C8H10Cl2O2Ga [#2]
functional: ML-r2SCAN+rVV10
energy difference between the first and second conduction bands: 0.10 eV

SrEu2V2O8 [#166]
functional: ML-r2SCAN shifted to the HSE06 gap
refractive index for 589 nm light polarised normal to the c axis: 2.72

SnSi11C12 [#38]
functional: ML-r2SCAN
cohesive energy per atom: 6.23 eV atom⁻¹

Pt8NiGa2 [C2/m]
functional: ML-r2SCAN
fraction of incident sunlight absorbed by an opaque specimen: 32.8 %